Surrogate-model predictions

Calculations on CuGaO<sub>2</sub>(01-12) covered by AlInP<sub>2</sub>(100) [zincblende (110)] with estimated r2SCAN+rVV10 yield a work per unit area to separate the interface into two free surfaces of 1 J/m2.

Calculations on TiAl<sub>3</sub>(001) covered by Ti<sub>2</sub>GaN(10-10) with estimated r2SCAN+rVV10 yield a work per unit area to separate the interface into two free surfaces of 2.1 J/m2.